Surrogate-model predictions

According to surrogate HSE06, Co_i–Y_Ti in anatase TiO2 has a binding energy of the complex (Y_Ti (q = -1) + Co_i (q = +3) -> (Y_Ti-Co_i) (q = +2), positive = bound) of 0.35 eV.

At the surrogate HSE06 level, Hf_Sr–Ga_Ti in tetragonal SrTiO3 (remark: shallow levels aren't counted) shows a (1+/3+) charge transition level above the VBM of 0.35 eV.

According to ML-predicted HSE06, Ca on Zn's site next to a vacancy of Ga in InGaZnO4 (P2/m) (an ordered alloy) has a binding energy of the complex (Ca_Zn (q = +1) + v_Ga (q = 0) -> (Ca_Zn-v_Ga) (q = +1), positive = bound) of 1.33 eV.

According to estimated HSE06, P_O–Ag_Ga in beta-Ga2O3 (remark: shallow levels aren't counted) has a (1+/3+) charge transition level above the VBM of 2.18 eV.

According to ML-r²SCAN, interstitial W diffusion in corundum Al2O3 (net charge +4) has a migration barrier of 3.8 eV.

According to ML-HSE06, Ti_Hf–Li_Hf in baddeleyite-type HfO2 has a binding energy of the complex (neutral defects, positive = bound) of 0.33 eV.

According to estimated HSE06, Si_B–Ag_B in cubic BN has a binding energy of the complex (Fermi level at the conduction band minimum, positive = bound) of 1.3 eV.

According to ML-estimated r²SCAN, interstitial Ga diffusion in α-quartz GeO2 (singly negative) has a migration barrier of 0.99 eV.

According to estimated HSE06, Al_Si–Ag_Si in diamond cubic Si (remark: shallow levels aren't counted) has a (1-/0) charge transition level above the VBM of 0.62 eV.

At the ML-predicted HSE06 level, Al_Zr–Ag_Zr in HfZrO4 (No. 7) (chemically ordered alloy) (remark: shallow levels aren't counted) shows a (2-/1-) charge transition level above the VBM of 1.37 eV.

According to surrogate HSE06, C_i–Cl_N in wurtzite AlN (No. 186) (remark: shallow levels aren't counted) has a (0/1+) charge transition level below the CBM of 3.2 eV.

According to ML-predicted r²SCAN, Cr migration by the interstitial mechanism in ZrO2 (P42/nmc) (tetragonal, charge +2) has a migration barrier of 2.29 eV.